ML-r2SCAN gives Ti3ScIr2 intermetallic [#123] a C_abs/V of a small sphere in water (400–700 nm) of 12.9 μm²/μm³.
ML-r2SCAN gives CaAlIn3 intermetallic [#107] a C_abs/V of a small sphere in water (400–700 nm) of 8.84 μm²/μm³.
ML-r2SCAN gives RhPdGa2 [Fm-3m] a C_abs/V of a small sphere in water (400–700 nm) of 22.2 μm²/μm³.
ML-r2SCAN predicts that ScAu3Mo3 intermetallic [#11] has a C_abs/V of a small sphere in water (400–700 nm) of 9.9 μm²/μm³.
ML-r2SCAN predicts that SrRuZn3 intermetallic [#129] has a C_abs/V of a small sphere in water (400–700 nm) of 16.8 μm²/μm³.
ML-r2SCAN predicts that F1 La2 S1 [#160] has a C_abs/V of a small sphere in water (400–700 nm) of 38.1 μm²/μm³.
ML-r2SCAN predicts that MgTiAlAu intermetallic [#216] has a C_abs/V of a small sphere in water (400–700 nm) of 13.7 μm²/μm³.
ML-r2SCAN predicts that La2Ni3PdGa4 intermetallic [#115] has a C_abs/V of a small sphere in water (400–700 nm) of 22.5 μm²/μm³.